Surrogate-model predictions

Calculations on ScNiSb(110) (F4̄3m) on top of CuInSe₂(110) (I4̄2d) with surrogate r2SCAN+rVV10 yield a work of separation W_sep of 1.75 J/m^2.

Calculations on Re(101̄0) (P6₃/mmc) on top of TiN(100) (Fm3̄m) with surrogate r2SCAN+rVV10 yield a work of separation W_sep of 2.64 J/m^2.

With surrogate r2SCAN+rVV10, we obtain for Sc(0001) on TaB(111) (CrB structure) (remark: this method has passed no lab check, and failed one on pairs that react) a work of separation W_sep of 4.12 J/m^2.

Calculations on C2/m NbSb2(10-1) on Pmmn Cu3Al(100) with surrogate r2SCAN+rVV10 yield a work of separation W_sep of 1.54 J/m^2.

Calculations on P4/mmm NbIr(101) on I4/mcm W5Si3(110) with surrogate r2SCAN+rVV10 yield a work of separation W_sep of 4.77 J/m^2.

Calculations on P63/mmc Ti2AlN(0001) on I4/mcm Hf2Ge(101) with surrogate r2SCAN+rVV10 yield a work of separation W_sep of 3.76 J/m^2.

With surrogate r2SCAN+rVV10, we obtain for Ir₄Si₅(001) (P2₁/m) on top of LaZn₅(0001) (P6/mmm) a work of separation W_sep of 2.75 J/m^2.

With surrogate r2SCAN+rVV10, we obtain for ScPt(110) (Pm3̄m) on top of SrZrO₃(110) (Pm3̄m) (remark: this method failed a lab check: work of separation) a work of separation W_sep of 1.96 J/m^2.

Calculations on LuRh₂(110) (Fd3̄m) on top of Ir(111) (Fm3̄m) with surrogate r2SCAN+rVV10 yield a work of separation W_sep of 4.49 J/m^2.

Calculations on NbAs(101) (I4₁md) on top of AlN(101̄0) (P6₃mc) with surrogate r2SCAN+rVV10 (remark: this method failed a lab check: work of separation) yield a work of separation W_sep of 1.58 J/m^2.

Calculations on Li(100) (Im3̄m) on top of NaN₃(011̄2) (R3̄m) with surrogate r2SCAN+rVV10 (remark: this method failed a lab check: work of separation) yield a work of separation W_sep of 0.61 J/m^2.

Calculations on ZrC(100) (Fm3̄m) on top of SrSb₂O₆(101̄2) (P3̄1m) with surrogate r2SCAN+rVV10 (remark: this method failed a lab check: work of separation) yield a work of separation W_sep of 1.57 J/m^2.

Calculations on Ta₅N₆(0001) (P6₃/mcm) on top of LaZn(110) (Pm3̄m) with surrogate r2SCAN+rVV10 yield a work of separation W_sep of 2.53 J/m^2.

With surrogate r2SCAN+rVV10, we obtain for Cu(111)/Sr-terminated SrZrO₃(010) (remark: this method failed a lab check: a work of adhesion's change between two substrates) a work of separation W_sep of 1.17 J/m^2.

With surrogate r2SCAN+rVV10, we obtain for Cr₅B₃(101) (I4/mcm) on top of ZrGe(110) (Pnma) a work of separation W_sep of 3.74 J/m^2.

With surrogate r2SCAN+rVV10, we obtain for V(100) (Im3̄m) on top of NbB₂(101̄1) (P6/mmm) a work of separation W_sep of 4.42 J/m^2.

Calculations on TiAl₃(001) (I4/mmm) on top of ZnAl₂Se₄(001) (I4̄) with surrogate r2SCAN+rVV10 (remark: this method failed a lab check: work of separation) yield a work of separation W_sep of 1.79 J/m^2.

Calculations on InBr(010) (Cmcm) on top of K₂PdCl₄(001) (P4/mmm) with surrogate r2SCAN+rVV10 yield a work of separation W_sep of 0.29 J/m^2.

With surrogate r2SCAN+rVV10, we obtain for P212121 Ag2GeO3(001) on Pm-3m KMgH3(110) a work of separation W_sep of 1.76 J/m^2.

With surrogate r2SCAN+rVV10, we obtain for ZrTe(101̄1) (P6̄m2) on top of La₂SiO₅(100) (P2₁/c) (remark: this method failed a lab check: work of separation) a work of separation W_sep of 1.23 J/m^2.

With surrogate r2SCAN+rVV10, we obtain for Ir₂P(100) (Fm3̄m) on top of ZnGa₂O₄(100) (Fd3̄m) (remark: this method failed a lab check: work of separation) a work of separation W_sep of 2.24 J/m^2.

With surrogate r2SCAN+rVV10, we obtain for Ti₈C₅(0001) (R3̄m) on top of TmTl(111) (Pm3̄m) a work of separation W_sep of 2.93 J/m^2.

Calculations on Ni₃Ge(111) (Pm3̄m) on top of LiCoO₂(0001) (R3̄m) with surrogate r2SCAN+rVV10 (remark: this method failed a lab check: work of separation) yield a work of separation W_sep of 0.96 J/m^2.

Calculations on MgAg(111) (Pm3̄m) on top of PrH₂(111) (Fm3̄m) with surrogate r2SCAN+rVV10 yield a work of separation W_sep of 1.3 J/m^2.

With surrogate r2SCAN+rVV10, we obtain for MoO₂(001) (P4₂/mnm) on top of Zr₉S₂(001) (I4₁/amd) a work of separation W_sep of 3.89 J/m^2.

Calculations on Bi(0001) (R3̄m) on top of Cu₂CdSiSe₄(010) (Pmn2₁) with surrogate r2SCAN+rVV10 (remark: this method failed a lab check: work of separation) yield a work of separation W_sep of 0.33 J/m^2.

With surrogate r2SCAN+rVV10, we obtain for Fm-3m TaC(100) on P42/mnm SnO2(100) (remark: this method failed a lab check: work of separation) a work of separation W_sep of 1.82 J/m^2.

Calculations on KPrO₂(101̄4) (R3̄m) on top of GdAlO₃(100) (Pnma) with surrogate r2SCAN+rVV10 yield a work of separation W_sep of 1.03 J/m^2.

With surrogate r2SCAN+rVV10, we obtain for Fm-3m Ni(110) on Cmcm LaRh(001) a work of separation W_sep of 3.26 J/m^2.

With surrogate r2SCAN+rVV10, we obtain for TiSi₂(001) (Cmcm) on top of ZrTe₂(0001) (P3̄m1) a work of separation W_sep of 0.6 J/m^2.

Calculations on CaCN₂(011̄2) (R3̄m) on top of ZnSnF₆(011̄2) (R3̄) with surrogate r2SCAN+rVV10 yield a work of separation W_sep of 0.74 J/m^2.

Calculations on NiGe(001) (Pnma) on top of HgIn(011̄2) (R3̄m) with surrogate r2SCAN+rVV10 yield a work of separation W_sep of 1.7 J/m^2.